- glassy Zn₀.₆Ga₀.₂₂Sn₀.₁₄In₀.₀₄O₁.₂₇: ML-r²SCAN+rVV10 (remark: a learned potential made the glass) Young's modulus E 104 GPa
- glassy Ni₀.₈₈H₀.₁₂ (density 2.665 g/cm³): ML-r²SCAN+rVV10 (remark: a learned potential made the glass) Young's modulus E 193 GPa
- melt-quenched amorphous Co₀.₇Y₀.₁₆Ta₀.₁₄: ML-DFT-r2SCAN (remark: a learned potential made the glass; the modulus is about 15% above a fully relaxed glass's) Young's modulus E 108 GPa
- glassy AlBOxNy (Al:B = 85:15, O:N = 66:34): ML-r²SCAN+rVV10 (remark: a learned potential made the glass) Young's modulus E 176 GPa
- glassy SiAlOxNy (Si:Al = 60:40, O:N = 50:50): ML-r²SCAN+rVV10 (remark: a learned potential made the glass) Young's modulus E 179 GPa
- glassy La₀.₂₇Si₀.₂₇Te₀.₃₁Se₀.₁₅: ML-r²SCAN+rVV10 (remark: a learned potential made the glass) Young's modulus E 36.6 GPa
- glassy B₀.₀₂C₀.₉₃N₀.₀₅ (density 3.338 g/cm³): ML-r²SCAN+rVV10 (remark: a learned potential made the glass) Young's modulus E 723 GPa
- amorphous Fe62B19Zr10Si9: ML-DFT-r2SCAN (remark: a learned potential made the glass; the modulus is about 15% above a fully relaxed glass's) Young's modulus E 161 GPa
- glassy Si₀.₈₁Al₀.₁₁Ge₀.₀₈O₁.₉₄₅: ML-r²SCAN+rVV10 (remark: a learned potential made the glass) Young's modulus E 67 GPa
- melt-quenched amorphous Fe₀.₈₁Cu₀.₁₁Zr₀.₀₈: ML-DFT-r2SCAN (remark: a learned potential made the glass; the modulus is about 15% above a fully relaxed glass's) Young's modulus E 130 GPa
- glassy Nb₀.₆₃Zr₀.₃₇O₂.₃₁₅: ML-r²SCAN+rVV10 (remark: a learned potential made the glass) Young's modulus E 90 GPa
- glassy HfSiOxNy (Hf:Si = 62:38, O:N = 5:95): ML-r²SCAN+rVV10 (remark: a learned potential made the glass) Young's modulus E 188 GPa
- amorphous Co64Fe11P25: ML-DFT-r2SCAN (remark: a learned potential made the glass; the modulus is about 15% above a fully relaxed glass's) Young's modulus E 167 GPa
- glassy Zr-Al-Ti-O (cation ratio Zr:Al:Ti = 86:11:3): ML-r²SCAN+rVV10 (remark: a learned potential made the glass) Young's modulus E 141 GPa
- glassy Al₀.₅B₀.₂₆Sn₀.₁₇Ga₀.₀₇O₁.₅₈₅: ML-r²SCAN+rVV10 (remark: a learned potential made the glass) Young's modulus E 124 GPa
- melt-quenched amorphous Fe₀.₇₁Ta₀.₁₁P₀.₁₈: ML-DFT-r2SCAN (remark: a learned potential made the glass; the modulus is about 15% above a fully relaxed glass's) Young's modulus E 153 GPa
- amorphous Si55Al40Ir5 oxide: ML-r²SCAN+rVV10 (remark: a learned potential made the glass) Young's modulus E 84 GPa
- glassy ZrHfYOxNy (Zr:Hf:Y = 44:31:25, O:N = 51:49): ML-r²SCAN+rVV10 (remark: a learned potential made the glass) Young's modulus E 139 GPa
- glassy Fe₀.₄₈Si₀.₁₃P₀.₃₉: ML-DFT-r2SCAN (remark: a learned potential made the glass; the modulus is about 15% above a fully relaxed glass's) Young's modulus E 165 GPa
- amorphous B at 3.534 g/cm³: ML-r²SCAN+rVV10 (remark: a learned potential made the glass) Young's modulus E 634 GPa
- amorphous Nb75Ta25 oxide: ML-r²SCAN+rVV10 (remark: a learned potential made the glass) Young's modulus E 70 GPa
- glassy Sn₀.₇₉In₀.₁₈Ta₀.₀₃O₁.₉₂₅: ML-r²SCAN+rVV10 (remark: a learned potential made the glass) Young's modulus E 125 GPa
- amorphous Te70Ga17Ta13 oxide: ML-r²SCAN+rVV10 (remark: a learned potential made the glass) Young's modulus E 54 GPa
- amorphous As17Li35Se48: ML-r²SCAN+rVV10 (remark: a learned potential made the glass) Young's modulus E 26.8 GPa
- amorphous Si66Li34 oxide: ML-r²SCAN+rVV10 (remark: a learned potential made the glass) Young's modulus E 66 GPa
- amorphous In12Sb22Ge10Se56: ML-r²SCAN+rVV10 (remark: a learned potential made the glass) Young's modulus E 24.3 GPa
- amorphous W65Si26Sc9 oxide: ML-r²SCAN+rVV10 (remark: a learned potential made the glass) Young's modulus E 40.5 GPa
- glassy Hf₀.₅₆Nb₀.₁₈La₀.₁₇Lu₀.₀₉O₁.₉₆: ML-r²SCAN+rVV10 (remark: a learned potential made the glass) Young's modulus E 118 GPa
- melt-quenched amorphous Fe₀.₅₉Co₀.₁₂Zr₀.₀₇B₀.₂₂: ML-DFT-r2SCAN (remark: a learned potential made the glass; the modulus is about 15% above a fully relaxed glass's) Young's modulus E 169 GPa
- amorphous Hf54Mg27Ta19 oxide: ML-r²SCAN+rVV10 (remark: a learned potential made the glass) Young's modulus E 135 GPa
- glassy SiZrOxNy (Si:Zr = 83:17, O:N = 37:63): ML-r²SCAN+rVV10 (remark: a learned potential made the glass) Young's modulus E 172 GPa
- amorphous In71Al19Zn10 oxide: ML-r²SCAN+rVV10 (remark: a learned potential made the glass) Young's modulus E 111 GPa